the Al0.5Ga0.5As0.625P0.375/GaP0.5625As0.4375 heterojunction (substrate: GaAs(001)) was studied in ML-HSE06 with spin–orbit coupling (remark: this method failed a lab check), where its conduction band offset ΔEc (positive if lower in Al0.5Ga0.5As0.625P0.375) equals 0.08 eV.
The (001) facet of ZrSe2S (#11) was studied in ML-r2SCAN+rVV10, where its surface energy γ equals 0.17 J/m2.
Within an ML model of a dielectric-dependent hybrid with spin–orbit coupling, the β-Ga1.75Al0.25O3/β-Ga2O3 heterojunction (substrate: β-In0.5Ga1.5O3(010)) (remark: this method failed a lab check) is found to have a conduction band offset ΔEc (positive if lower in β-Al0.25Ga1.75O3) of -0.21 eV.
Within ML-DFT-r2SCAN, Ni/Sb site exchange in Ti6NiSb2 (#189) (charge: 0) is found to have an E_f (close antisite pair) of 1.81 eV.
cubic Ta (110) on a rhombohedral RbLaS2 (0001) substrate was studied in ML-r2SCAN+rVV10 (remark: this method failed a lab check), where its work per unit area to separate the interface into two free surfaces equals 0.26 J/m2.
Within ML-DFT-r2SCAN, the (30-1) surface of Ba4Zn2O7 (P21/c) (from the bulk band edges) is found to have an ionization energy of 3.69 eV.
amorphous MgSiAlTaOx (Mg:Si:Al:Ta = 44:31:17:8) was studied in ML-DFT-r2SCAN (remark: a learned potential made the glass), where its predicted E_gap (incl. tail states) equals 4.21 eV.
The (110) facet of V4Mn (#87) was studied in ML-r2SCAN+rVV10, where its WF equals 3.94 eV.
Within ML-r2SCANh, LiAl4O5(OH)3 (#11) is found to have an ion-clamped dielectric constant of 2.81.
bilayer CdC4N2H8O4 was studied in ML-r2SCAN+rVV10 (remark: this method failed a lab check), where its energy per unit area required to separate the layers equals 0.450 J/m2.
Sc7TaB24O48 (P-1) was studied in ML-DFT-r2SCAN, where its E_form equals -2.83 eV/atom.
Within ML-DFT-r2SCAN, Sr3BiVO8 (#160) is found to have an average linear thermal expansivity at T = 300 K of 11.1 ppm/K.
Within ML-DFT-HSE06, the (001) facet of NiTaF6 (#139) (from the bulk band edges) is found to have an ionization energy of 6.04 eV.
Within ML-DFT-r2SCAN, Y4Ni3Ga (Pmm2) is found to have a G-modulus of 23.4 GPa.
amorphous Si46Ta30Al24 oxide was studied in ML-DFT-r2SCAN (remark: a learned potential made the glass), where its predicted E_gap (incl. tail states) equals 3.77 eV.
Within ML-r2SCAN+rVV10, the (010) facet of CsRbSiTe3 (#12) is found to have a surface energy γ of 0.21 J/m2.
Sc3Pd/a-HfSiO4 was studied in ML-DFT-r2SCAN (remark: a learned potential made the glass), where its work per unit area to separate the interface without relaxation equals 3.22 J/m2.
CaTa16Pb7O48 (Ima2) was studied in ML-DFT-r2SCAN (remark: without LO-TO splitting), where its top zone-centre optical mode equals 939 cm-1.
orthorhombic GeSe (100) on a cubic AlSb (110) substrate was studied in ML-r2SCAN+rVV10 (remark: this method failed a lab check), where its work per unit area to separate the interface into two free surfaces equals 0.35 J/m2.
Ho10Co3Sn12Ir4Au9 (P3m1) was studied in ML-DFT-r2SCAN, where its G-modulus equals 46.5 GPa.
Vanadium-site Ni in V2O5 (#62) was studied in ML-r2SCAN+rVV10 with HSE06 band edges (remark: further charges may be stable), where its donor level (+/0) above Ev equals 1.51 eV.
Co2Si2Sn2O11 (#63) was studied in ML-r2SCAN+U, where its G-modulus equals 89 GPa.
Within ML-DFT-r2SCAN, a Zr2Ni/CdZnTe2 (110) Schottky contact is found to have an interfacial energy of 0.17 J/m2.
Within ML-DFT-r2SCAN, AlZnGaAg2 (#123) is found to have a plasma frequency ωp of 7.51 eV.
Within ML-DFT-r2SCAN, Ba2IrPdAl4 (#38) is found to have a bulk modulus B of 56 GPa.
Within ML-r2SCAN with HSE06 band edges, a Ta5As4/c-BN (001) Schottky contact (remark: this method failed a lab check) is found to have a Schottky barrier Φn of 3.27 eV.
RaNi(SO4)2 (#148) was studied in ML-r2SCAN+U and HSE06, where its ion-clamped dielectric constant equals 2.80.
Within ML-r2SCAN+rVV10 with HSE06 band edges, tetragonal SeO2 (100) with a cubic Pb (110) overlayer (remark: this method failed a lab check) is found to have a Schottky barrier Φn of 1.27 eV.
Within ML-HSE06 with spin–orbit coupling, the AlP0.0625As0.9375/AlAs heterojunction (substrate: GaAs(110)) (remark: this method failed a lab check) is found to have a conduction band offset ΔEc (positive if lower in AlAs0.9375P0.0625) of 0.01 eV.
MgZrAu4 (#12) was studied in ML-DFT-r2SCAN, where its bulk modulus B equals 130 GPa.
Within ML-DFT-r2SCAN, CrCoGaC (#164) is found to have an E_form of 0.00 eV/atom.
Within ML-r2SCAN+rVV10, amorphous Si-Y-Zr-O-N (cation ratio Si:Y:Zr = 41:33:26, N/(N+O) = 0.46) (remark: a learned potential made the glass) is found to have a Young modulus of 130 GPa.